# Values estimated by a neural network for materials that may not exist

With an ML model of a dielectric-dependent hybrid+SOC, we obtain for CaHf0.25Ti0.75O3/Ba0.5Sr0.5TiO3 on AgTaO3(001) (remark: this method failed a lab check) a valence band offset Ev(first layer) − Ev(second layer) of -0.43 eV. With an ML model of a dielectric-dependent hybrid+SOC, we obtain for a β-Ga1.5In0.5O3/β-In0.5Al1.5O3 heterostructure (substrate: β-In0.25Ga1.75O3(010)) (remark: this method failed a lab check) a valence band offset Ev(first layer) − Ev(second layer) of 0.24 eV. With an ML model of a dielectric-dependent hybrid+SOC, we obtain for a lanthanum aluminate/CaGe0.25Sn0.75O3 heterostructure (substrate: Ba0.5Sr0.5Zr0.25Ge0.75O3(001)) (remark: this method failed a lab check) a valence band offset Ev(first layer) − Ev(second layer) of 0.69 eV. With an ML model of a dielectric-dependent hybrid+SOC, we obtain for β-Al1.25Ga0.75O3/β-Al0.75In0.5Ga0.75O3 on β-Ga2O3(010) (remark: this method failed a lab check) a valence band offset Ev(first layer) − Ev(second layer) of -0.10 eV. Calculations on β-Al1.25Ga0.75O3/β-Al0.75Ga1.25O3 on β-Al0.5In0.25Ga1.25O3(001) with an ML model of a dielectric-dependent hybrid+SOC (remark: this method failed a lab check) yield a valence band offset Ev(first layer) − Ev(second layer) of -0.14 eV. Calculations on a Na0.5K0.5TaO3/sodium niobate heterostructure (substrate: LaGaO3(001)) with an ML model of a dielectric-dependent hybrid+SOC (remark: this method failed a lab check) yield a valence band offset Ev(first layer) − Ev(second layer) of -0.07 eV. Calculations on a lead zirconate/sodium niobate heterostructure (substrate: PbHf0.25Sn0.75O3(001)) with an ML model of a dielectric-dependent hybrid+SOC (remark: this method failed a lab check) yield a valence band offset Ev(first layer) − Ev(second layer) of 0.57 eV. With an ML model of a dielectric-dependent hybrid+SOC, we obtain for a Bi0.5La0.5LuO3/Sr0.5Pb0.5Zr0.25Sn0.75O3 heterostructure (substrate: SrTiO3(001)) (remark: this method failed a lab check) a valence band offset Ev(first layer) − Ev(second layer) of 0.59 eV. With an ML model of a dielectric-dependent hybrid+SOC, we obtain for a β-Ga1.5In0.5O3/β-Ga0.75Al1.25O3 heterostructure (substrate: β-Al1.25In0.5Ga0.25O3(−201)) (remark: this method failed a lab check) a valence band offset Ev(first layer) − Ev(second layer) of 0.53 eV. Calculations on a lanthanum scandate/Pb0.5Sr0.5HfO3 heterostructure (substrate: LaAl0.5Y0.5O3(001)) with an ML model of a dielectric-dependent hybrid+SOC (remark: this method failed a lab check) yield a valence band offset Ev(first layer) − Ev(second layer) of -0.74 eV. Calculations on a β-Al1.25In0.25Ga0.5O3/β-Al1.5In0.25Ga0.25O3 heterostructure (substrate: β-Al0.5In0.25Ga1.25O3(001)) with an ML model of a dielectric-dependent hybrid+SOC (remark: this method failed a lab check) yield a valence band offset Ev(first layer) − Ev(second layer) of 0.09 eV. With an ML model of a dielectric-dependent hybrid+SOC, we obtain for an YIn0.25Sc0.75O3/lead metastannate heterostructure (substrate: KNb0.5Sb0.5O3(001)) (remark: this method failed a lab check) a valence band offset Ev(first layer) − Ev(second layer) of -0.55 eV. Calculations on a potassium tantalate/Ba0.5Pb0.5Sn0.25Ti0.75O3 heterostructure (substrate: SrTiO3(001)) with an ML model of a dielectric-dependent hybrid+SOC (remark: this method failed a lab check) yield a valence band offset Ev(first layer) − Ev(second layer) of -1.00 eV. Calculations on an Y0.5La0.5ScO3/lanthanum scandate heterostructure (substrate: SrHfO3(001)) with an ML model of a dielectric-dependent hybrid+SOC (remark: this method failed a lab check) yield a valence band offset Ev(first layer) − Ev(second layer) of 0.00 eV. With an ML model of a dielectric-dependent hybrid+SOC, we obtain for a β-Ga2O3/β-In0.5Al0.5GaO3 heterostructure (substrate: β-Al1.25In0.25Ga0.5O3(001)) (remark: this method failed a lab check) a valence band offset Ev(first layer) − Ev(second layer) of -0.30 eV. Calculations on an Ag0.5K0.5NbO3/SrTi0.5Sn0.5O3 heterostructure (substrate: SrTiO3(001)) with an ML model of a dielectric-dependent hybrid+SOC (remark: this method failed a lab check) yield a valence band offset Ev(first layer) − Ev(second layer) of 0.87 eV. With an ML model of a dielectric-dependent hybrid+SOC, we obtain for a β-Ga1.5Al0.5O3/β-LuSc0.5Y0.5O3 heterostructure (substrate: β-Al0.5In0.25Ga1.25O3(001)) (remark: this method failed a lab check) a valence band offset Ev(first layer) − Ev(second layer) of -0.43 eV. Calculations on a β-AlGaO3/β-Ga1.25Al0.75O3 heterostructure (substrate: β-Al0.75In0.25GaO3(010)) with an ML model of a dielectric-dependent hybrid+SOC (remark: this method failed a lab check) yield a valence band offset Ev(first layer) − Ev(second layer) of -0.03 eV. With an ML model of a dielectric-dependent hybrid+SOC, we obtain for a sodium tantalate/Bi0.5La0.5AlO3 heterostructure (substrate: BaHf0.75Ti0.25O3(001)) (remark: this method failed a lab check) a valence band offset Ev(first layer) − Ev(second layer) of -0.09 eV. Calculations on PbZr0.5Hf0.5O3/LaScO3 on NdScO3(001) with an ML model of a dielectric-dependent hybrid+SOC (remark: this method failed a lab check) yield a valence band offset Ev(first layer) − Ev(second layer) of 0.82 eV. Calculations on an YIn0.75Al0.25O3/lead titanate heterostructure (substrate: LaGaO3(001)) with an ML model of a dielectric-dependent hybrid+SOC (remark: this method failed a lab check) yield a valence band offset Ev(first layer) − Ev(second layer) of -1.08 eV. With an ML model of a dielectric-dependent hybrid+SOC, we obtain for a lead metagermanate/lead titanate heterostructure (substrate: SrTiO3(001)) (remark: this method failed a lab check) a valence band offset Ev(first layer) − Ev(second layer) of -0.36 eV. With an ML model of a dielectric-dependent hybrid+SOC, we obtain for a Na0.5K0.5NbO3/strontium stannate heterostructure (substrate: PrScO3(001)) (remark: this method failed a lab check) a valence band offset Ev(first layer) − Ev(second layer) of 0.78 eV. With an ML model of a dielectric-dependent hybrid+SOC, we obtain for a strontium hafnate/Ca0.5Sr0.5HfO3 heterostructure (substrate: LaScO3(001)) (remark: this method failed a lab check) a valence band offset Ev(first layer) − Ev(second layer) of 0.00 eV. Calculations on a β-Al0.75In0.5Ga0.75O3/β-In0.5Al1.5O3 heterostructure (substrate: β-Al1.5In0.5O3(−201)) with an ML model of a dielectric-dependent hybrid+SOC (remark: this method failed a lab check) yield a valence band offset Ev(first layer) − Ev(second layer) of 0.37 eV. Calculations on a β-Ga1.25Al0.75O3/β-In0.5Al0.5GaO3 heterostructure (substrate: β-Al0.5Ga1.5O3(−201)) with an ML model of a dielectric-dependent hybrid+SOC (remark: this method failed a lab check) yield a valence band offset Ev(first layer) − Ev(second layer) of -0.56 eV. With an ML model of a dielectric-dependent hybrid+SOC, we obtain for La0.5Y0.5InO3/LaInO3 on Ca0.5Pb0.5Zr0.5Ge0.5O3(001) (remark: this method failed a lab check) a valence band offset Ev(first layer) − Ev(second layer) of 0.01 eV. Calculations on a KNb0.25Ta0.75O3/CaSn0.75Hf0.25O3 heterostructure (substrate: PbSnO3(001)) with an ML model of a dielectric-dependent hybrid+SOC (remark: this method failed a lab check) yield a valence band offset Ev(first layer) − Ev(second layer) of 0.68 eV. Calculations on a strontium stannate/barium germanate heterostructure (substrate: LaScO3(001)) with an ML model of a dielectric-dependent hybrid+SOC (remark: this method failed a lab check) yield a valence band offset Ev(first layer) − Ev(second layer) of -0.78 eV. Calculations on a β-AlGa0.75In0.25O3/β-Al1.25In0.25Ga0.5O3 heterostructure (substrate: β-Al0.75In0.25GaO3(−201)) with an ML model of a dielectric-dependent hybrid+SOC (remark: this method failed a lab check) yield a valence band offset Ev(first layer) − Ev(second layer) of 0.08 eV. Calculations on a BaGe0.25Hf0.75O3/Na0.5K0.5TaO3 heterostructure (substrate: BaZr0.5Sn0.5O3(001)) with an ML model of a dielectric-dependent hybrid+SOC (remark: this method failed a lab check) yield a valence band offset Ev(first layer) − Ev(second layer) of -0.33 eV. With an ML model of a dielectric-dependent hybrid+SOC, we obtain for a β-Sc2O3/β-AlGaO3 heterostructure (substrate: β-Al0.25Ga1.75O3(010)) (remark: this method failed a lab check) a valence band offset Ev(first layer) − Ev(second layer) of 0.13 eV.